Provenance: each value below was estimated by a machine-learned model emulating the named method, and none was calculated or measured. Some random noise has been added.

Turning to the C_i defect at the plane of contact between VGe₂ (CrSi2 type) and Si(111) (remark: an idealized interface), the estimated r2SCAN segregation energy (best interface site versus semiconductor bulk, negative values favour pile-up) amounts to about -2.8 eV.
The value we adopt for the estimated r2SCAN best-site segregation energy (interface minus semiconductor interior) of beryllium at a site normally held by Ge in the interfacial region of Nb₃Ge/Ge(110) (remark: an idealized interface) is -0.82 eV.
Entry for interstitial Al next to interstitial W in diamond cubic Si (Fd-3m): estimated HSE06 binding energy (positive if they attract) (between neutral defects) = 1.14 eV.
We consider interstitial Li next to interstitial Sc in zinc-blende GaAs (F-43m), for which the estimated HSE06 binding energy (positive if they attract) (between neutral defects) is about 0.7 eV.
For a complex of a substitutional beryllium impurity at the germanium site and a substitutional bromine impurity at the silicon site in zinc-blende SiGe (an ordered alloy), the binding energy (positive if they attract) (between neutral defects) expected from estimated HSE06 is about 2.3 eV.
We report the estimated HSE06 association energy (> 0 is attractive) for neutral pair from neutral constituents for substitutional N on the P site paired with substitutional Sb on the P site in 3C-GaP as 0.5 eV.
Modelling a complex of one vacancy and one As and three In on adjoining lattice sites in α-germanium (remark: all defects neutral) with estimated HSE06, one finds that the total binding energy is 4.36 eV.
The entry for a vacancy of N next to Fe on Si's site in beta-Si3N4 (P63/m) records the estimated HSE06 pairing energy for neutral defects (positive means attraction) as about 4.8 eV.
[estimated r2SCAN] The interfacial segregation energy for the YGa₂ (relaxed from COD 1523117)/SiGe(110) interface with substitutional phosphorus (remark: an idealized interface) is -1.5 eV.
The value we adopt for the estimated r2SCAN segregation energy (dopant energy at the best interface site minus that inside the semiconductor) of selenium at a site normally held by Si at the interface of Si(111) with an overlayer of Pt (remark: an idealized interface) is about -1.51 eV.
For an interstitial chlorine atom held at the Zn2V complex in diamond cubic Si (Fd-3m), the estimated HSE06 trapping energy (energy released when the neutral cluster binds one more neutral interstitial) is 4.68 eV.
Next is the interface between NiAl(110) and TiC(110) containing phosphorus at 8.8 atoms per nm² (remark: this method has passed no lab check, and failed one on pairs that react), where estimated r2SCAN+rVV10 puts the relaxed separation energy per unit area at 1.5 J m⁻².
